These calculated values have been blurred a little, so none is exact

monoclinic HfO2, one Sn atom in place of a host Hf atom immediately neighbouring the N_i defect by approximate HSE06 (remark: N_i can rearrange into a lower defect) -> binding energy for Sn_Hf(0) + N_i(-1) → Sn_Hf–N_i(-1) 0.49 eV